Learned estimates of DFT results for real and hypothetical materials (not calculations)

Calculations on the (11-20) surface of Hf4C3 (space group R3m) with ML-r2SCAN meta-GGA yield an adsorption energy of F by r2SCAN of -3.32 eV. With ML-HSE06 hybrid DFT, we obtain for Mo_{Pt} in orthorhombic O2 Pt1 (space group Pnnm, #58) (remark: further charges may be stable) a transition level above valence band (0/-1) of 1.78 eV. Calculations on tetragonal Ni2 O6 Ta1(112) (space group P42/mnm, #136) with ML-r2SCAN meta-GGA yield a work function of 6.77 eV. With ML-r²SCAN with HSE06 band edges, we obtain for O_{i} in orthorhombic Be1 O8 P2 Zn2 (space group Pmm2, #25) (remark: further charges may be stable) a transition level above valence band (+1/0) of 1.21 eV. Calculations on a MgS/In0.5Al0.3125Ga0.1875As heterostructure grown on InP(110) with ML-HSE06 with spin–orbit coupling (remark: this method failed a lab check) yield a hole barrier from the first layer into the second of -2.16 eV. Calculations on amorphous Ta53Zr31Sr16 oxide with ML-r2SCAN meta-GGA (remark: a learned potential made the glass) yield a static dielectric constant of 18.9. With ML-HSE06 hybrid DFT, we obtain for hexagonal La3 Lu1 O6 (space group P-6m2, #187) an electronic permittivity of 3.81. Calculations on Y6AgTe3Se2 (space group C2/m) with ML-r²SCAN+rVV10 yield a bulk modulus of 69 GPa. With ML-r²SCAN+rVV10, we obtain for amorphous Zn50Ga20Tl17Zr13 oxide (remark: a learned potential made the glass) a formation energy of -1.98 eV/atom. With ML-r2SCAN meta-GGA, we obtain for tetragonal C1 Si1 W4 (space group P4/mcc, #124) a plasma frequency of 4.59 eV. Calculations on HfGeO4 (space group I41/a) with ML-PBE0 yield a static permittivity of 15.7. Calculations on a dilute solid solution of scandium in Cu with ML-r2SCAN meta-GGA yield a heat of solution from its element of 0.03 eV. With ML-r²SCAN+U, we obtain for monoclinic As2 Mn1 Se6 (space group C2/c, #15) (T = 300 K) an isotopically pure lattice thermal conductivity of 0.96 W/(m K). Calculations on Pnma LaCrO3 (100) deposited on Pnnm OsAs2 (010) with ML-r²SCAN+rVV10 with HSE06 band edges yield a valence offset (film less substrate) of -1.48 eV. Calculations on the (10-2) surface of In2ThSe3 (space group P21/m) with ML-r²SCAN+rVV10 yield an ionization energy of 4.85 eV. Calculations on trigonal Au10 K2 Pd9 Tl2 (space group P3m1, #156) with ML-r²SCAN, from the Fermi surface yield a mean plasma frequency of 3.74 eV. With ML-r2SCAN meta-GGA, we obtain for orthorhombic In3 Mg4 Ni1 (space group Cmmm, #65) a predicted band gap of 0.00 eV. Calculations on a-SiO2 with a Ti3Re metal gate with ML-r2SCAN meta-GGA (remark: a learned potential made the glass) yield a unrelaxed work of separation of 3.06 J/m². Calculations on rhombohedral Ce1 F6 Mn1 (space group R-3, #148) with ML-r²SCAN+U yield a mean electron mass of 38 m_e. Calculations on amorphous Sn61Zn21Si18 oxide with ML-r2SCAN meta-GGA (remark: a learned potential made the glass) yield a static dielectric constant of 12.5. With ML-r2SCAN meta-GGA, we obtain for tetragonal Ca1 Ir2 V2 (space group I4/mmm, #139) a plasma frequency of 3.15 eV. With ML-r²SCAN+rVV10, we obtain for glassy C48H52 (mass density 2.065 g cm⁻³) (remark: a learned potential made the glass) a formation energy of 0.13 eV/atom. With ML-r²SCAN+rVV10 with HSE06 band edges, we obtain for P63mc BeO (11-20) contacted by Fd-3m YPt2 (100) (remark: this method failed a lab check) an electron barrier of 4.84 eV. Calculations on tetragonal Am2 Ba1 Fr2 O7 (space group I4/mmm, #139) with ML-r²SCAN and HSE06 yield a static permittivity of 17.3. Calculations on a single Cu ↔ Mn site swap in cubic As1 Cu2 Mn1 (space group Fm-3m, #225) (charge: 0) with ML-r2SCAN meta-GGA yield an energy to exchange two nearby atoms of 0.26 eV. Calculations on trigonal Co6 Cr6 Mn2 Ta1 Ti6 (space group P-3m1, #164) with ML-r2SCAN meta-GGA yield a predicted band gap of 0.00 eV. With ML-r2SCAN meta-GGA, we obtain for ZrPt6Ga (space group P1) a phonon-limited resistivity at 300 K of 37.9 μΩ cm. Calculations on monoclinic N5 Ti1 Zr4 (space group P2/m, #10) with ML-r2SCAN meta-GGA yield a predicted band gap of 0.00 eV. Calculations on MoSn on amorphous HfSiO4 with ML-r2SCAN meta-GGA (remark: a learned potential made the glass; this method failed a lab check) yield an effective work function of 4.54 eV. With ML-r2SCAN meta-GGA, we obtain for glassy 61.6ZrO2-19.5Al2O3-12.6SiO2-6.3La2O3 (mol%) (remark: a learned potential made the glass) a formation energy of -3.30 eV/atom. With ML-r2SCAN meta-GGA, we obtain for a-Al2O3 with a BiCa metal gate, interfacial oxygen 2 nm⁻² (remark: a learned potential made the glass) a unrelaxed work of separation of 2.15 J/m². With ML-r²SCAN+rVV10, we obtain for two-layer SnTaTe4 (remark: this method failed a lab check) a work of separation of 0.344 J/m².